{"formula": "ScCu2Ga on GaAs(001)", "xc": "ML-r²SCAN with HSE06 band edges", "remark": "this method failed a lab check", "electron barrier height [eV]": 0.29}
{"formula": "V3Rh on 6H-SiC(0001)", "xc": "ML-r²SCAN with HSE06 band edges", "remark": "this method failed a lab check", "electron barrier height [eV]": 0.85}
{"formula": "PtSi on diamond(001)", "xc": "ML-r²SCAN with HSE06 band edges", "remark": "this method failed a lab check", "electron barrier height [eV]": 4.72}
{"formula": "Zr5Si3 on BAs(001)", "xc": "ML-r²SCAN with HSE06 band edges", "remark": "this method failed a lab check", "electron barrier height [eV]": 1.10}
{"formula": "Hf3Ge2/GaN (10-10) contact", "xc": "ML-r²SCAN with HSE06 band edges", "remark": "this method failed a lab check", "electron barrier height [eV]": 0.66}
{"formula": "Ti5Sn3/Ge (001) contact", "xc": "ML-r²SCAN with HSE06 band edges", "remark": "this method failed a lab check", "electron barrier height [eV]": 0.56}
{"formula": "YGa/CdSe (000-1) contact", "xc": "ML-r²SCAN with HSE06 band edges", "remark": "this method failed a lab check", "electron barrier height [eV]": -0.19}
{"formula": "HfGa3/β-Ga2O3 (001) contact", "xc": "ML-r²SCAN with HSE06 band edges", "remark": "this method failed a lab check", "electron barrier height [eV]": 0.08}
{"formula": "Mg2La/3C-SiC (001) contact", "xc": "ML-r²SCAN with HSE06 band edges", "remark": "this method failed a lab check", "electron barrier height [eV]": 0.36}
{"formula": "Ti3Ga on Si(110), with segregated O", "xc": "ML-r²SCAN with HSE06 band edges", "remark": "this method failed a lab check", "electron barrier height [eV]": 0.31}
{"formula": "Mo3Ge on SiGe(001)", "xc": "ML-r²SCAN with HSE06 band edges", "remark": "this method failed a lab check", "electron barrier height [eV]": 0.68}
{"formula": "Pt5Ga3/c-BN (001) contact", "xc": "ML-r²SCAN with HSE06 band edges", "remark": "this method failed a lab check", "electron barrier height [eV]": 3.29}
{"formula": "YPt3/ZnS (001) contact", "xc": "ML-r²SCAN with HSE06 band edges", "remark": "this method failed a lab check", "electron barrier height [eV]": 1.12}
{"formula": "Pd/GaN (000-1) contact", "xc": "ML-r²SCAN with HSE06 band edges", "remark": "this method failed a lab check", "electron barrier height [eV]": 1.48}
{"formula": "ScCo/Si (111) contact, with Se segregation", "xc": "ML-r²SCAN with HSE06 band edges", "remark": "this method failed a lab check", "electron barrier height [eV]": 0.27}
{"formula": "La3Sn7 on AlGaN2(10-10)", "xc": "ML-r²SCAN with HSE06 band edges", "remark": "this method failed a lab check", "electron barrier height [eV]": 1.90}